Rough figures, taken from calculations and perturbed at random

| formula | symmetry | case | theory | remark | result |
|---|---|---|---|---|---|
| ferroelectric orthorhombic hafnium oxide | - | substitutional Mg on the Hf site | approximate HSE06 | the host may rearrange around Mg_Hf(+1); the host may rearrange around Mg_Hf(0) | transition level below conduction band (+1/0) 5.36 eV |
| hexagonal lanthanum oxide | P-3m1 | substitutional Zr on the La site | approximate HSE06 | - | transition level below conduction band (+1/-1) 0.85 eV |
| α-Al2O3 | R-3c | C on Al's site next to interstitial O | approximate HSE06 | the host may rearrange around C_Al–O_i(+3) | transition level below conduction band (+3/+2) 8.1 eV |
| wurtzite aluminum nitride | P6_3mc | pair made of substitutional Ga on the Al site and substitutional Be on the Al site | approximate HSE06 | - | transition level below conduction band (0/-1) 5.01 eV |
| β-gallium oxide | C2/m | pair made of a Ga vacancy and substitutional Mg on the Ga site | approximate HSE06 | Mg_Ga–v_Ga(-3) may not be converged; Mg_Ga–v_Ga(-4) may not be converged; Mg_Ga–v_Ga can rearrange into a lower defect | transition level below conduction band (-3/-4) 1.45 eV |
| HfSiO4 | I41/amd | N on O's site next to N on O's site | approximate HSE06 | - | transition level below conduction band (+1/0) 4.7 eV |
| hexagonal boron nitride | - | pair made of a B vacancy and substitutional C on the B site | approximate HSE06 | - | transition level below conduction band (0/-1) 2.63 eV |
| hexagonal gallium nitride | - | pair made of a Ga vacancy and substitutional Mn on the Ga site | approximate HSE06 | - | transition level below conduction band (+2/+1) 2.7 eV |
| InGaZnO4 | P2/m | vacancy of O next to interstitial H, an ordered alloy | approximate HSE06 | v_O–H_i(+3) may not be converged | transition level below conduction band (+3/+1) 0.92 eV |
| hexagonal germanium dioxide | - | pair made of an O vacancy and substitutional Si on the Ge site | approximate HSE06 | Si_Ge–v_O(+2) may not be converged | transition level below conduction band (+2/0) 2.17 eV |